Estimates for ideal, clean interfaces

At the estimated r2SCAN+rVV10 level, the rhombohedral Mo3Te4 (10-11)/tetragonal SnO2 (110) interface (remark: this method failed a lab check: work of separation) shows an ideal work of separation (W_sep) of 0.56 J m⁻².
According to estimated r2SCAN+rVV10, the cubic TiC (100)/tetragonal HfSiS (001) interface has an ideal work of separation (W_sep) of 0.46 J m⁻².
At the estimated r2SCAN+rVV10 level, the cubic LaZn (100)/cubic SrF2 (110) interface (remark: this method failed a lab check: work of separation) shows an ideal work of separation (W_sep) of 0.7 J m⁻².
At the estimated r2SCAN+rVV10 level, the tetragonal MoSi2 (001)/tetragonal Hf2Si (101) interface shows an ideal work of separation (W_sep) of 3.78 J m⁻².
At the estimated r2SCAN+rVV10 level, Fm-3m TiN(100) on Pm-3m ScPt3(100) shows an ideal work of separation (W_sep) of 2.46 J m⁻².
According to estimated r2SCAN+rVV10, the hexagonal NiSb (10-10)/orthorhombic AlGaN2 (010) [wurtzite (10-10)] interface (remark: this method failed a lab check: work of separation) has an ideal work of separation (W_sep) of 1.21 J m⁻².
According to estimated r2SCAN+rVV10, the tetragonal VNi3 (001)/rhombohedral BaTiF6 (01-12) interface (remark: this method failed a lab check: work of separation) has an ideal work of separation (W_sep) of 1.05 J m⁻².
At the estimated r2SCAN+rVV10 level, the tetragonal Ti2N (111)/rhombohedral Pt3Te4 (0001) interface shows an ideal work of separation (W_sep) of 2.23 J m⁻².